Calculated results with some random noise added

Calculations on a complex of a lanthanum atom occupying a hafnium site and a N_O substitution in monoclinic HfO2 with approximate HSE06 (remark: La_Hf–N_O(+2) has rearranged away from the named sites; the host may rearrange around La_Hf–N_O(+2); La_Hf–N_O(+1) has rearranged away from the named sites; the host may rearrange around La_Hf–N_O(+1)) yield a ε(+2/+1) referenced to the valence band edge of 1.88 eV.